Machine-learning estimates, not calculations

Crystal; Theory; Remark; Result
orthorhombic zinc germanium nitride (010) covered by tantalum nitride (10-11) [P-62m]; ML-r2SCAN+rVV10; this method failed a lab check: work of separation; work per unit area to separate the interface into two free surfaces 2.52 J/m2
Mg(0001) on B-ended ReB2(0001) (rhenium diboride structure); ML-r2SCAN+rVV10; this method has passed no lab check, and failed one on pairs that react; reversible work per unit area to separate the interface into two free surfaces 1.97 J/m2
monoclinic Pt3Si(110) covered by cubic vanadium nitride (100); ML-r2SCAN+rVV10; -; work per unit area to separate the interface into two free surfaces 1.95 J/m2
CsCl-type TiRe(100) covered by α-Ti3SiC2(10-12); ML-r2SCAN+rVV10; -; work per unit area to separate the interface into two free surfaces 5.39 J/m2
triclinic CaGe2O5(100) covered by monoclinic tantalum pentoxide (110); ML-r2SCAN+rVV10; -; work per unit area to separate the interface into two free surfaces 1.43 J/m2
cubic calcium selenide (100) covered by tetragonal tin(110); ML-r2SCAN+rVV10; this method failed a lab check: work of separation; work per unit area to separate the interface into two free surfaces 0.45 J/m2
tetragonal AlInP2(100) [zincblende (110)] covered by cubic cadmium sulfide (110); ML-r2SCAN+rVV10; -; work per unit area to separate the interface into two free surfaces 1.79 J/m2
Pnnm OsSb2(010) on Fm-3m K2Te(110); ML-r2SCAN+rVV10; -; work per unit area to separate the interface into two free surfaces 0.52 J/m2
tetragonal dititanium nitride (110) covered by hexagonal titanium diboride (10-11); ML-r2SCAN+rVV10; -; work per unit area to separate the interface into two free surfaces 3.82 J/m2
hexagonal YGa2(11-20) covered by tetragonal MnGa(001); ML-r2SCAN+rVV10; -; work per unit area to separate the interface into two free surfaces 2.9 J/m2
I4/mcm Ta5Si3(110) on Fm-3m DyH2(110); ML-r2SCAN+rVV10; -; work per unit area to separate the interface into two free surfaces 2.56 J/m2
orthorhombic bismuth vanadate (010) covered by orthorhombic dinickel silicide (100); ML-r2SCAN+rVV10; this method failed a lab check: work of separation; work per unit area to separate the interface into two free surfaces 1.42 J/m2